Estimates for ideal, clean interfaces

| crystal | theory | remark | ideal work of separation [J/m²] |
|---|---|---|---|
| Ni$_{2}$Si(210)–Mg(0001) interface | ML-predicted r2SCAN+rVV10 | this method has passed no lab check, and failed one on pairs that react | 2.38 |